{"formula": "CaInGe", "sg": "C2/m, no. 12", "case": "Ge/In site exchange, charge: 0", "xc": "ML-DFT (r2SCAN)", "swap energy ΔE_swap for two nearby atoms [eV]": 0.6}